Formula	Symmetry	System	Method	VBM depth below vacuum [eV]
ZnCaSbH	P3m1, no. 156	(11-20) slab	ML-r2SCAN	4.44
AuSbSe2	Pnma	(013) surface, from the bulk band edges	ML-r²SCAN+rVV10	5.33